Estimates for ideal, clean interfaces

crystal	theory	work of separation W_sep [J/m^2]
I41/amd YSi2(001) on Fm-3m TbTe(100)	ML-predicted r2SCAN+rVV10	1.03
RbDyS2 (10-11)/tetragonal BaTiO3 (100)	ML-predicted r2SCAN+rVV10	0.95